Estimates for ideal, clean interfaces

Compound, Method, Remark, Result
hexagonal MoSe2 (0001) grown on rhombohedral MgPSe3 (0001), ML-predicted r2SCAN+rVV10, -, work per unit area to separate the interface into two free surfaces 0.3 J/m2
L12 HfIr3 (100) grown on orthorhombic RuB2 (110), ML-predicted r2SCAN+rVV10, -, work per unit area to separate the interface into two free surfaces 5.1 J/m2
P42/mnm MoO2(101) on I4/mmm TiAl3(112), ML-predicted r2SCAN+rVV10, -, work per unit area to separate the interface into two free surfaces 2.8 J/m2
β-Mo2N (001) grown on tetragonal CoGa3 (001), ML-predicted r2SCAN+rVV10, -, work per unit area to separate the interface into two free surfaces 3.5 J/m2
rock-salt ErAs (100) grown on rhombohedral CuAlO2 (01-12), ML-predicted r2SCAN+rVV10, this method failed a lab check: work of separation, work per unit area to separate the interface into two free surfaces 0.9 J/m2
B2 HoMg (100) grown on monoclinic Ga2O3 (100), ML-predicted r2SCAN+rVV10, this method failed a lab check: work of separation, work per unit area to separate the interface into two free surfaces 2.2 J/m2
Ce (111) on B-terminated aluminium diboride-type HfB2 (0001), ML-predicted r2SCAN+rVV10, "this method has passed no lab check, and failed one on pairs that react", reversible work per unit area to separate the interface into two free surfaces 5.7 J/m2
hexagonal Ti5Si3 (10-10) grown on tetragonal MnIr (110), ML-predicted r2SCAN+rVV10, -, work per unit area to separate the interface into two free surfaces 4.6 J/m2
P42/nmc Nb4O5(100) on P63mc CdS(11-20), ML-predicted r2SCAN+rVV10, this method failed a lab check: work of separation, work per unit area to separate the interface into two free surfaces 1.8 J/m2
CsCl-type YbPd (111) grown on δ-UO3 (100), ML-predicted r2SCAN+rVV10, this method failed a lab check: work of separation, work per unit area to separate the interface into two free surfaces 2.5 J/m2
orthorhombic V6Si5 (010) grown on cubic TaIr3 (100), ML-predicted r2SCAN+rVV10, -, work per unit area to separate the interface into two free surfaces 5.5 J/m2
orthorhombic BaCl2 (100) grown on hexagonal BaNiO3 (11-20), ML-predicted r2SCAN+rVV10, -, work per unit area to separate the interface into two free surfaces 1 J/m2
trigonal MgBr2 (0001) grown on cubic SiC2N4 (110), ML-predicted r2SCAN+rVV10, -, work per unit area to separate the interface into two free surfaces 0.1 J/m2
fcc Pt (110) grown on cubic SrF2 (110), ML-predicted r2SCAN+rVV10, this method failed a lab check: work of separation, work per unit area to separate the interface into two free surfaces 1.2 J/m2
ferroelectric orthorhombic HfO2 (210) grown on columbite MgNb2O6 (100), ML-predicted r2SCAN+rVV10, -, work per unit area to separate the interface into two free surfaces 2.2 J/m2
cubic MgAl2O4 (111) grown on orthorhombic SrZnO2 (001), ML-predicted r2SCAN+rVV10, -, work per unit area to separate the interface into two free surfaces 2.4 J/m2